Machine-learning estimates, not calculations

1. Imm2 Cu2GeTe3(010) on Im-3m Na(110): ML-predicted r2SCAN+rVV10 ideal work of separation (W_sep) 1.46 J/m^2
2. film of Ca2V2O7(101) on Rb2SnCl6(100): ML-predicted r2SCAN+rVV10 ideal work of separation (W_sep) 0.64 J/m^2
3. film of Ti2GaC(10-10) on PbSe(110): ML-predicted r2SCAN+rVV10 (remark: this method failed a lab check: work of separation) ideal work of separation (W_sep) 1.16 J/m^2
4. film of TaN(11-20) (P-6m2) on NiSb2(010): ML-predicted r2SCAN+rVV10 ideal work of separation (W_sep) 2.55 J/m^2
5. film of PdCoO2(01-12) on Cr3Si(111): ML-predicted r2SCAN+rVV10 ideal work of separation (W_sep) 3.6 J/m^2
6. film of TiB(001) on TaNi3(010): ML-predicted r2SCAN+rVV10 ideal work of separation (W_sep) 5.64 J/m^2
7. film of CoSi(100) on Ag2F(01-11): ML-predicted r2SCAN+rVV10 ideal work of separation (W_sep) 1.96 J/m^2
8. Cu3Au(111) in contact with BaSO4(100): ML-predicted r2SCAN+rVV10 (remark: this method failed a lab check: a work of adhesion's change between two substrates) separation work 0.51 J/m^2
9. film of MnPS3(001) on LaP(100): ML-predicted r2SCAN+rVV10 ideal work of separation (W_sep) 0.45 J/m^2
10. film of Sn(110) on RbLuS2(0001): ML-predicted r2SCAN+rVV10 (remark: this method failed a lab check: work of separation) ideal work of separation (W_sep) 0.28 J/m^2
11. P-3m1 Ni2In3(10-10) on P63/mmc Ti(0001): ML-predicted r2SCAN+rVV10 ideal work of separation (W_sep) 3.86 J/m^2
12. film of BaHCl(001) on CaSc2O4(001): ML-predicted r2SCAN+rVV10 ideal work of separation (W_sep) 0.59 J/m^2
13. film of TiTc(111) on SrSe(100): ML-predicted r2SCAN+rVV10 (remark: this method failed a lab check: work of separation) ideal work of separation (W_sep) 1.24 J/m^2
14. film of CuBSe2(101) on Cu2CdGeS4(010): ML-predicted r2SCAN+rVV10 ideal work of separation (W_sep) 0.46 J/m^2
15. film of NbB2(11-20) on Nb3B4(001): ML-predicted r2SCAN+rVV10 ideal work of separation (W_sep) 4.68 J/m^2
16. P21/c MoO2(100) on Ccce AuSn4(001): ML-predicted r2SCAN+rVV10 ideal work of separation (W_sep) 0.75 J/m^2